Within ML-r2SCAN, trigonal InTlSiF6 (P3m1, no. 156) is found to have a r2SCAN gap without SOC of 4.29 eV.
tetragonal BaK2SiS4 (I-42m, no. 121) was studied in ML-r2SCAN, where its r2SCAN gap without SOC equals 3.43 eV.
Rb2LiAlCl6 (P-3m1) was studied in ML-r2SCAN, where its r2SCAN gap without SOC equals 5.43 eV.
orthorhombic C8H8N2 (P212121, no. 19) was studied in ML-r2SCAN, where its r2SCAN gap without SOC equals 3.13 eV.
triclinic C17H14ClSO5 (P-1, no. 2) was studied in ML-r2SCAN, where its r2SCAN gap without SOC equals 2.38 eV.
Within ML-r2SCAN, monoclinic HgCa2O2Cl2 (C2/m, no. 12) is found to have a r2SCAN gap without SOC of 3.85 eV.
Within ML-r2SCAN, monoclinic TlBF4 (P21/m, no. 11) is found to have a r2SCAN gap without SOC of 6.02 eV.
Within ML-r2SCAN, tetragonal Be2BaN2 (I4/mmm, no. 139) is found to have a r2SCAN gap without SOC of 1.61 eV.
orthorhombic SnMgN2 (Pna21, no. 33) was studied in ML-r2SCAN, where its r2SCAN gap without SOC equals 1.62 eV.
Within ML-r2SCAN, Cs2SrAt2Cl2 (I4/mmm) is found to have a r2SCAN gap without SOC of 4.10 eV.
Within ML-r2SCAN, monoclinic RbN2H6I (C2/c, no. 15) is found to have a r2SCAN gap without SOC of 4.13 eV.
orthorhombic NbO5N (Pnma, no. 62) was studied in ML-r2SCAN, where its r2SCAN gap without SOC equals 2.58 eV.